These calculated values have been blurred a little, so none is exact

{"formula": "hexagonal BN", "case": "vacancy–hydrogen complex (V_B–H_i)", "xc": "approximate HSE", "remark": "v_B can rearrange into a lower defect", "binding energy of the complex for V_B^- + H_i^- → (V_B–H_i)^2- (positive means attraction) [eV]": 3.92}
{"formula": "monoclinic ZrO2", "case": "calcium–scandium complex (Ca_Zr–Sc_Zr)", "xc": "approximate HSE", "remark": "the host may rearrange around Ca_Zr–Sc_Zr(-1); the host may rearrange around Ca_Zr(0)", "binding energy of the complex for Ca_Zr^0 + Sc_Zr^- → (Ca_Zr–Sc_Zr)^- (positive means attraction) [eV]": 0.54}
{"formula": "Si-I", "case": "tellurium–fluorine complex (Te_Si–F_i)", "xc": "approximate HSE", "binding energy of the complex for p-type limit, E_F = E_v (positive means attraction) [eV]": 0.31}
{"formula": "4H-SiC", "case": "defect pair of scandium at the silicon position and vanadium at the silicon position", "xc": "approximate HSE", "binding energy of the complex for Sc_Si^0 + vanadium_Si^+ → (Sc_Si–vanadium_Si)^+ (positive means attraction) [eV]": 0.29}
{"formula": "HfO2", "sg": "P21/c", "case": "Fe migration by the interstitial mechanism, monoclinic, charge 0, unpaired electrons: 2", "xc": "approximate r²SCAN", "2D migration barrier in the (1 0 0) plane [eV]": 2.27}
{"formula": "alpha-quartz SiO2", "sg": "P3221", "case": "P on Si's site next to a vacancy of O", "xc": "approximate HSE", "(0/−) CTL above the VBM [eV]": 6.18}
{"formula": "Y3Al5O12", "sg": "Ia-3d", "case": "Mo migration by the interstitial mechanism, garnet, charge +3, unpaired electrons: 3", "xc": "approximate HSE", "ΔE_m for 3D migration [eV]": 1.47}
{"formula": "cubic Y2O3", "sg": "Ia-3", "case": "N on O's site next to Si on Y's site", "xc": "approximate HSE", "(3+/2+) CTL above the VBM [eV]": 1.66}
{"formula": "diamond-cubic Ge", "sg": "Fd-3m", "case": "Bi on Ge's site next to a vacancy of Ge", "xc": "approximate HSE", "binding energy of the complex for Bi_Ge^+ + V_Ge^3- → (Bi_Ge–V_Ge)^2- (positive means attraction) [eV]": 2.33}
{"formula": "CaF2", "sg": "Fm-3m", "case": "O on F's site next to O on F's site", "xc": "approximate HSE", "(0/2−) CTL below the CBM [eV]": 4.15}
{"formula": "ordered Hf0.5Zr0.5O2", "sg": "Pc", "case": "nitrogen–yttrium complex (N_O–Y_Zr), an ordered alloy", "xc": "approximate HSE", "binding energy of the complex for N_O^+ + Y_Zr^- → (N_O–Y_Zr)^0 (positive means attraction) [eV]": 0.3}
{"formula": "w-AlN", "case": "zinc–zinc complex (Zn_Al–Zn_Al)", "xc": "approximate HSE", "binding energy of the complex for Zn_Al^- + Zn_Al^- → (Zn_Al–Zn_Al)^2- (positive means attraction) [eV]": -0.81}
{"formula": "NiSi2", "sg": "Fm-3m", "case": "Ga migration by the vacancy mechanism, fluorite-type, on Ni's site, paired with a vacancy of Ni", "xc": "approximate r²SCAN", "remark": "In r2SCAN the search met a form with two or more host atoms on other elements' sites, 3.3 eV under the path's top; The r2SCAN search in 96 sites also met a path whose top is at only about 3.0 eV", "ΔE_m for 3D migration [eV]": 3.73}
{"formula": "rhombohedral LaAlO3", "sg": "R-3c", "case": "Hf on Al's site next to N on O's site", "xc": "approximate HSE", "remark": "Hf_Al–N_O(+5) is lower with its parts further apart; Hf_Al–N_O(+5) may not be converged; Hf_Al–N_O(+4) has rearranged away from the named sites; Hf_Al–N_O(+4) may not be converged", "(5+/4+) CTL above the VBM [eV]": 0.17}
{"formula": "θ-Al2O3", "case": "interstitial nitrogen diffusion, q = -3", "xc": "approximate HSE", "ΔE_m ([0 1 0] direction) [eV]": 1.52}
{"formula": "HfSiO4", "sg": "I41/amd", "case": "P on Si's site next to Ti on Hf's site", "xc": "approximate HSE", "(0/−) CTL above the VBM [eV]": 6.07}
{"formula": "monoclinic Ga2O3", "case": "sulfur–zirconium complex (S_O–Zr_Ga)", "xc": "approximate HSE", "remark": "S_O–Zr_Ga(+5) may not be converged; the host may rearrange around S_O–Zr_Ga(+5); S_O(+4) may not be converged; the host may rearrange around S_O(+4)", "binding energy of the complex for Fermi level at the host's own trapped hole's level (positive means attraction) [eV]": -1.2}
{"formula": "C", "sg": "Fd-3m", "case": "arsenic–hydrogen complex (As_C–H_i)", "xc": "approximate HSE", "remark": "As_C–H_i(+2) is lower with its parts further apart", "binding energy of the complex for As_C^+ + H_i^+ → (As_C–H_i)^2+ (positive means attraction) [eV]": -1.58}
{"formula": "BAs", "sg": "F-43m", "case": "Sn migration by the interstitial mechanism, zinc-blende, charge +2", "xc": "approximate HSE", "remark": "r2SCAN's barrier changed by +1.13 eV from the smaller supercell to the larger, so it may not be converged in the cell's size; In r2SCAN the search met a form with two or more host atoms on other elements' sites, 2.9 eV under the path's top", "ΔE_m for 3D migration [eV]": 3.49}